Estimated by a model fitted to DFT

monoclinic HfO2 [P21/c], P on the O site next to a Cu atom at an interstitial site | ML-predicted HSE06 | fixed-charge binding energy (q = +4): 0.11 eV
3C-SiC, nitrogen at a silicon site beside silver on the silicon site | ML-estimated HSE06 | binding energy of the pair in charge state -1: 1.72 eV